Learned estimates of DFT results:

When interstitial O in BaGeO3 [Pm-3m] (in the growth that favours it most) is calculated with ML-r²SCAN with HSE06 band edges (remark: further charges may be stable), the E_f(q = +2, E_F = E_VBM) is 2.9 eV.
When FeRhF6 [P-1] is calculated with ML-r²SCAN+U, the vibrational Helmholtz energy A_vib at 100 K is 56 meV per atom.